# Predictions of a model fitted to DFT for real and hypothetical materials

1. crystalline Hf<sub>3</sub>WC<sub>4</sub> deposited on amorphous alumina, with 4.5 O/nm² at the interface: ML-r2SCAN meta-GGA (remark: a learned potential made the glass) work of separation with slabs frozen at the interface geometry 2.74 J m⁻²
2. HgVO3 [P-1]: ML-r2SCAN+rVV10 (remark: without LO-TO splitting) maximum zone-center phonon frequency (no LO-TO splitting) 942 cm^-1